1. InZnAsTe (Cc): ML-DFT-HSE06 estimated band gap 1.2 eV
2. Cu₄B₉S₉ (P-1): ML-DFT-HSE06 estimated band gap 1.9 eV
3. Ni₂O₅P (I4₁/amd): ML-DFT-HSE06 estimated band gap 0.1 eV
4. MgZr2O5 (Cmcm): ML-DFT-HSE06 estimated band gap 6.1 eV
5. OsK₄O₅ (P-1): ML-DFT-HSE06 estimated band gap 2.1 eV
6. SnAgAl₃Te₇ (Pbcm): ML-DFT-HSE06 estimated band gap 1.0 eV
7. RuCoAs₆ (C2/m): ML-DFT-HSE06 estimated band gap 0.0 eV
8. AgMnUS4 (Imma): ML-DFT-HSE06 estimated band gap 1.2 eV
9. SrCa3Cu2 (C2/m): ML-DFT-HSE06 estimated band gap 0.0 eV
10. Hf₂Be₃O₇ (P-42₁m): ML-DFT-HSE06 estimated band gap 5.7 eV
11. ZrCo2P12 (C2/c): ML-DFT-HSE06 estimated band gap 0.1 eV
12. In₇As₅S₃ (Cm): ML-DFT-HSE06 estimated band gap 1.0 eV
13. Ga₂TlTaNp₂O₁₂ (Pc): ML-DFT-HSE06 estimated band gap 2.6 eV
14. La₂Li₉As₅ (P6₃mc): ML-DFT-HSE06 estimated band gap 1.2 eV
15. V₂Sn₂O₇ (Pbcn): ML-DFT-HSE06 estimated band gap 2.6 eV
16. Ni₅TiSi₃ (Cmcm): ML-DFT-HSE06 estimated band gap 0.0 eV